Rough figures, taken from calculations and perturbed at random

LiTaO3, As in interstitial configuration with charge +5, rhombohedral by approximate HSE06 (remark: The lowest form's or the saddle's largest moves, in the smaller cell and then in HSE06, add up to over 0.8 Å, so HSE06's value is less sure) => migration barrier (in all three dimensions) 2.85 eV
Ru [P63/mmc], Cu_Ru bound to a nearest-neighbour Ru vacancy, hcp by approximate r2SCAN => rate-limiting migration barrier (in all three dimensions) 2.24 eV
CaF2 [Fm-3m], Ar in interstitial configuration [0], fluorite-type by approximate r2SCAN => energy barrier for diffusion (excluding formation) (in all three dimensions) 0.99 eV
In0.5Ga0.5As, with In and Ga in alternate (001) planes (the real alloy is mostly random), Te(As) diffusing via V(As) carrying total charge +2 by approximate HSE06 (remark: The guest and the vacancy have formal charges of one sign, so they may repel, and be kept together only by the definition; In r2SCAN, at the highest saddle, a mostly filled level lies 0.22 eV above the host's conduction edge, so with that method's gap the defect may not hold this charge there) => long-range migration barrier (within the (0 0 1) plane) 2.74 eV